Approximate values from a learned model for known or invented materials (not calculations)

Pa7 Si2 Te2 (space group Imm2), Si_Te + Te_Si antisite pair, charge: 0 | ML-r²SCAN | E_f (close antisite pair): 0.29 eV
HfPd₃ intermetallic (space group I4/mmm) | ML-PBEsol + SOC | bulk resistivity at room temperature: 10.0 uOhm cm
copper gallium chromium telluride (CuGaCr₄Te₈) (space group F-43m) | ML-r²SCAN+rVV10 | bulk modulus B0: 60 GPa
F3 I3 La2 (space group P-6) | ML-r²SCAN | bulk modulus B0: 35.0 GPa